A fitted model's guesses for real and hypothetical materials

| crystal | symmetry | theory | cell volume per atom [Å3/atom] |
|---|---|---|---|
| ScCo₆Zn₂Sn₄ | P6/mmm, hexagonal | ML-DFT (r2SCAN) | 15.3 |